# Values estimated by a neural network (not first-principles results)

We ran ML-r2SCAN on NaVTe₂O₈ [Cm] (at 300 K) and found that its κL (isotopically pure) is 2.57 W/m·K.
We ran ML-r2SCAN on HfCrGa5 [P4/mmm] and found that its plasma frequency is 4.52 eV.
We ran ML-r2SCAN+U on Ca₂Ga₁₀Ni₃O₂₀ [P1̄] and found that its compression modulus is 164 GPa.
When LiBePS₄ [I4̄] is calculated with ML-PBEsol, the compression modulus is 35.8 GPa.
When the trigonal BaMg₂Bi₂(0001)/orthorhombic RuP₂(101) heterointerface is calculated with ML-r2SCAN+rVV10 with HSE06 band edges, the VBO (BaMg₂Bi₂ relative to RuP₂) is 0.45 eV.
When the point defect F_Se in SrPb₄Se₅ [I4/mmm] is calculated with ML-HSE06 (remark: further charges may be stable), the (0/+1) charge transition level above the VBM is 1.03 eV.
When Sr₃SiO₅(1 1 2) surface [I4/mcm] (from the bulk band edges) is calculated with ML-r2SCAN, the ionization energy is 2.77 eV.
We ran ML-HSE06 on the point defect Li_Zn in ordered ZnGe₀.₅Si₀.₅N₂ [I4̄] (remark: further charges may be stable) and found that its (-1/0) charge transition level above the VBM is 0.52 eV.